Learned estimates of DFT results for known or invented materials (not calculations)

Calculations on BeMoF6 (space group #12) with ML-r2SCAN+U yield a volume dependence of the magnetic moment, ∂ln m/∂ln V of 0.00. Calculations on CoZrCr2Se6 (space group #146) with ML-r2SCAN yield a volume dependence of the magnetic moment, ∂ln m/∂ln V of 0.60. With ML-r2SCAN, we obtain for SrMn3FeCuS8 (space group #160) a volume dependence of the magnetic moment, ∂ln m/∂ln V of 0.50. With ML-r2SCAN+rVV10, we obtain for PdVTe4 (space group #143) a volume dependence of the magnetic moment, ∂ln m/∂ln V of 0.66.